For Sn₁.₉₅Ge₀.₀₅S₃, the room-temperature ML-estimated bandgap is 1.53 eV.
By comparison, the ML-estimated fundamental band gap of BeNiO₂ is 3.39 eV.